Machine-learning estimates, not calculations

compound  symmetry  case  theory  remark  result
α-Al2O3  -  substitutional Ca on the Al site and Sc occupying one Al site side by side  surrogate HSE06  shallow levels aren't counted  thermodynamic charge transition level (+1/0) from the valence band 0.67 eV
Si2N2O  Cmc21  Re on Si's site next to interstitial Cl  estimated HSE06  -  binding energy, neutral complex from neutral partners 2.45 eV
wurtzite GaN  P63mc  nearest-neighbour pair of the Ga_i defect and the Hf-on-Ga substitution  surrogate HSE06  -  binding energy of the neutral pair 0.65 eV
ZB InP  -  Hf_In-H_i complex  ML-predicted HSE06  -  binding energy (positive if they attract) (between neutral defects) 0.83 eV
zinc-blende AlAs  -  B_Al-V_Al complex  surrogate HSE06  -  reaction energy gain for B_Al(0) + v_Al(-2) → B_Al–v_Al(-2) 0.13 eV
polar orthorhombic HfO2  -  nearest-neighbor pair of a zirconium atom occupying a hafnium site and molybdenum substituting for hafnium  ML-predicted HSE06  shallow levels aren't counted  energy of the -1/-2 transition below the conduction band bottom 0.9 eV
BeO  P63mc  W migration by the vacancy mechanism, wurtzite, on Be's site, paired with a vacancy of Be, charge 0  estimated HSE06  -  migration barrier 2.79 eV
diamond cubic Si  Fd-3m  nearest-neighbour pair of one Ba atom in place of a host Si atom and the C interstitial  estimated HSE06  shallow levels aren't counted  transition level below conduction band (+1/0) 0.75 eV